monoclinic Ba1 Pa1 Rb2 S4 (space group P2/m) by ML-r²SCAN+rVV10 -> electron band mass 3.2 m_e
LaAgF4 (space group P3) by ML-r²SCAN -> electron band mass 0.66 m_e
Pb8O5(SbO4)2 (space group C2/m) by ML-r²SCAN -> electron band mass 0.61 m_e
monoclinic Al1 Cs1 Fr1 Ga1 H8 (space group P21) by ML-r²SCAN -> electron band mass 0.65 m_e
rhombohedral Ag1 Mo2 Na3 O8 (space group R-3m) by ML-r²SCAN -> electron band mass 4.9 m_e
monoclinic B1 F6 P1 (space group P21/c) by ML-r²SCAN+rVV10 -> electron band mass 2.8 m_e
trigonal Ag1 Br6 Rb2 Rh1 (space group P-3m1) by ML-r²SCAN+rVV10 -> electron band mass 0.98 m_e
azurite Cu3(CO3)2(OH)2 by ML-r²SCAN -> electron band mass 14.1 m_e
LiTl2PaS4 (space group P2/m) by ML-r²SCAN+rVV10 -> electron band mass 3.6 m_e
CeRh2S5 (space group Pnma) by ML-r²SCAN -> electron band mass 9.2 m_e
monoclinic ordered Li0.5RbK0.5Cl3 (space group P21) by ML-r²SCAN+U+rVV10 -> electron band mass 6.5 m_e
Ba4N2S (space group Cmcm) by ML-r²SCAN -> electron band mass 0.56 m_e
hexagonal Fr1 Te5 Tl1 (space group P63/mcm) by ML-r²SCAN+rVV10 -> electron band mass 0.258 m_e
tetragonal ordered TlIn0.75Al0.25S2 (space group P4/nbm) by ML-r²SCAN+rVV10 -> electron band mass 0.35 m_e
tetragonal Ba1 Ge1 Hf1 O6 Sr1 (space group P4/mmm) by ML-HSE06 with spin-orbit coupling where it matters, over all directions -> electron band mass 0.42 m_e
Dy2CdS4 (space group Fd-3m) by ML-r²SCAN+rVV10 -> electron band mass 0.266 m_e
triclinic C12H17NO4 (space group P-1) by ML-r²SCAN+U -> electron band mass 8.4 m_e
hexagonal Ca4 Cd3 Sn2 Te9 (space group P6422) by ML-r²SCAN+rVV10 -> electron band mass 0.38 m_e
monoclinic F6 Mg1 Mn2 (space group Pc) by ML-r²SCAN+U -> electron band mass 0.54 m_e
monoclinic C2 F3 Ho2 Li1 N4 (space group C2) by ML-r²SCAN -> electron band mass 1.37 m_e
tetragonal As5 Ba8 I1 (space group I-4) by ML-r²SCAN+rVV10 -> electron band mass 0.65 m_e
rhombohedral Ge2 Mg2 Se6 (space group R-3) by ML-r²SCAN+rVV10 -> electron band mass 0.38 m_e
trigonal O8 Rb3 Tl1 V2 (space group P-3m1) by ML-r²SCAN -> electron band mass 4.2 m_e
rhombohedral Ag3 F8 Na3 Zn1 (space group R-3m) by ML-r²SCAN -> electron band mass 0.56 m_e